Estimated by a model fitted to DFT

crystal	method	remark	result
Pna2_1 zinc chloride (100) with an I-4 zinc gallium telluride (100) overlayer	estimated r²SCAN+rVV10	-	ideal work of separation (W_sep) 0.2 J/m²
I4_1/amd SrCu2O2(100) with a F-43m aluminum arsenide (110) overlayer	estimated r²SCAN+rVV10	-	ideal work of separation (W_sep) 0.7 J/m²
silver(001)/calcium molybdate (112) (scheelite structure) stack	estimated r²SCAN+rVV10	this method failed a lab check: a work of adhesion's change between two substrates	separation work 0.6 J/m²
R-3m LiPb(11-20) with an I4/mmm TiGa3(001) overlayer	estimated r²SCAN+rVV10	-	ideal work of separation (W_sep) 1.5 J/m²
Fd-3m YPt2(111) on Fm-3m HfB12(111)	estimated r²SCAN+rVV10	-	ideal work of separation (W_sep) 4.8 J/m²
P63/mmc TaS2(0001) on Pm-3m CoAl(110)	estimated r²SCAN+rVV10	-	ideal work of separation (W_sep) 1.9 J/m²
P-6m2 WC(11-20) on Fm-3m DyH2(111)	estimated r²SCAN+rVV10	-	ideal work of separation (W_sep) 2.7 J/m²
Pna2_1 zinc silicon nitride (010) with an Im-3m niobium(110) overlayer	estimated r²SCAN+rVV10	this method failed a lab check: work of separation	ideal work of separation (W_sep) 3.1 J/m²
Cmce potassium peroxide (110) with a Fm-3m rhodium(111) overlayer	estimated r²SCAN+rVV10	this method failed a lab check: work of separation	ideal work of separation (W_sep) 1.1 J/m²
P-3m1 magnesium bromide (0001) with a Pm-3m TiIr3(110) overlayer	estimated r²SCAN+rVV10	this method failed a lab check: work of separation	ideal work of separation (W_sep) 0.5 J/m²
P-3m1 MgAl2C2(0001) with a Fm-3m sodium telluride (111) overlayer	estimated r²SCAN+rVV10	-	ideal work of separation (W_sep) 0.4 J/m²
Fm-3m cesium hexachloroplatinate (111) with a Fm-3m thallium hexachloroplatinate (111) overlayer	estimated r²SCAN+rVV10	-	ideal work of separation (W_sep) 0.3 J/m²
Pnma dinickel germanide (100) with a P-6m2 tungsten carbide (10-11) overlayer	estimated r²SCAN+rVV10	-	ideal work of separation (W_sep) 4.2 J/m²
P4bm Ba2TiSi2O8(100) with a Fm-3m cobalt disilicide (111) overlayer	estimated r²SCAN+rVV10	this method failed a lab check: work of separation	ideal work of separation (W_sep) 1 J/m²
P21/m Pt6Si5(001) on Fm-3m CsF(100)	estimated r²SCAN+rVV10	this method failed a lab check: work of separation	ideal work of separation (W_sep) 0.4 J/m²
P4_2/mnm magnesium antimonate (001) with a P4/nmm strontium hydride chloride (001) overlayer	estimated r²SCAN+rVV10	-	ideal work of separation (W_sep) 0.6 J/m²